- BiAsTeS2 (R3m): ML-r²SCAN+rVV10 vib. free energy (200 K) -8.0 meV/atom
- Ru2FeC2 (C2/m): ML-r²SCAN total magnetic moment per atom 0.000 μ_B/atom